# Learned estimates of DFT results for known or invented materials

ML-r²SCAN gives Ga₂O₂SiN₂ (P-3m1, No. 164) (evaluated at temperature T = 300 K) a κL (isotopically pure) of 47 W/m·K.
ML-r²SCAN predicts that anti-bixbyite trimagnesium diarsenide (evaluated at temperature T = 300 K) has a κL (isotopically pure) of 5 W/m·K.
ML-r2SCAN+rVV10 gives NaGaSiS4 (P63/m) a directionally averaged lattice thermal conductivity κl at 300 K for a monoisotopic composition (Peierls–Boltzmann equation, r2SCAN) of 1.2 W/m·K.
ML-r²SCAN gives Y₂Ca₂O₅ (Ima2, No. 46) (evaluated at temperature T = 300 K) a κL (isotopically pure) of 3 W/m·K.
ML-r²SCAN predicts that TaLaCa₂O₆ (Pc, No. 7) (evaluated at temperature T = 300 K) has a κL (isotopically pure) of 1.7 W/m·K.
ML-r²SCAN gives VHfZnS₄ (Imma, No. 74) (evaluated at temperature T = 300 K) a κL (isotopically pure) of 8 W/m·K.
ML-r²SCAN gives BaGeF (R-3m, No. 166) (evaluated at temperature T = 300 K) a κL (isotopically pure) of 5 W/m·K.
ML-r2SCAN+rVV10 gives Ag₂RaBaP₂ (Fdd2, No. 43) (evaluated at temperature T = 300 K) a κL (isotopically pure) of 1.7 W/m·K.